Formula & Symmetry & Theory & Lowest plasma frequency [eV] \\
\hline
tetragonal La$_{12}$AgMg$_3$ & P4/mmm & ML-r²SCAN & 2.33 \\